Wherever a method is named below, the value is a machine-learned estimate of what it would give, not a calculation or measurement. Some random noise has been added.

According to estimated HSE06, the total binding energy (energy released on assembling the neutral cluster from isolated neutral defects) for a dopant-vacancy complex of composition CZn3V in Ge (Fd-3m) equals about 2.6 eV.
Within estimated HSE06, the pairing energy (isolated neutral defects minus neutral pair, positive if bound) for an interstitial F atom directly beside the Mn_i defect in zinc-blende GaP comes to 1.5 eV.
Next is the 1NN complex of Br occupying one Ge site with Mo on the Ge sublattice in Ge (Fd-3m), where estimated HSE06 puts the neutral-state binding energy at 1.63 eV.
Note that the estimated r2SCAN relaxed separation work (lower of the values for leaving the impurity on the film or on the substrate) for Rh(001) on ZrO2(100) (polar orthorhombic hafnia structure) with F at a dose of 9.7e14 cm^-2 between them (remark: not checked against measurements) is 1.18 J/m².
For the complex formed when a single Ag interstitial joins the dopant-decorated vacancy GeV in Si, estimated HSE06 gives the sequential binding energy (energy with which the preformed neutral cluster holds one further neutral interstitial) as 4.6 eV.
With exchange and correlation described by estimated HSE06, the pairing energy (isolated neutral defects minus neutral pair, positive if bound) for the first-neighbour pair formed by substitutional Sr on the Ge site and Ni at an interstitial site in SiGe, ordered as zinc blende (the real alloy is random) is 2.79 eV.
Going by estimated r2SCAN+rVV10, the film-substrate work of separation (including relaxation, with the impurity remaining on the surface where it is more stable) for Cu(111) bonded to scheelite-type HfGeO4(001) with C at 3/4 monolayer coverage in between (remark: this method failed a lab check: a work of adhesion's change between two substrates) should be 0.6 J/m2.
Evaluating the defect-defect binding energy for a defect pair in θ-Al2O3 with the W_Al substitutional defect next to an interstitial Pd atom (remark: all defects neutral) with estimated HSE06 gives about 1.52 eV.
